According to ML-HSE06 with spin–orbit coupling, Al0.125Ga0.875As/Al0.25Ga0.75As0.25P0.75 on GaAs(110) (remark: this method failed a lab check) has a conduction band offset of Al$_{0.25}$Ga$_{0.75}$As$_{0.25}$P$_{0.75}$ with respect to Al$_{0.125}$Ga$_{0.875}$As of 0.12 eV.
At the ML-HSE06 with spin–orbit coupling level, the In$_{0.0625}$Al$_{0.9375}$P/GaAs$_{0.375}$P$_{0.625}$ heterojunction on GaAs(001) (remark: this method failed a lab check) shows a conduction band offset of GaAs$_{0.375}$P$_{0.625}$ with respect to In$_{0.0625}$Al$_{0.9375}$P of 0.47 eV.